Machine-learning estimates, not calculations

Calculations on a nearest-neighbor pair of a Na_i interstitial and Ga in place of one Si atom in 4H-SiC with estimated HSE06 yield a neutral complex dissociation energy of 3.58 eV.
Calculations on an interstitial Be atom paired with a single Ti atom replacing Hf at nearest-neighbour distance in HfO2 (Pca21) with ML-estimated HSE06 yield a binding energy (positive if they attract) (Ti_Hf(-2) + Be_i(0) → Ti_Hf–Be_i(-2)) of 0.44 eV.
With ML-r2SCAN, we obtain for Be_Ca–V_Ca pair in charge state -2 in CaF2 (fluorite-type) a migration energy of 1.25 eV.
With ML-estimated HSE06, we obtain for Cl in place of one O atom paired with Ga on the O site in bixbyite Y2O3 (remark: shallow levels aren't counted) a -1/-2 level, VBM-referenced of 5.37 eV.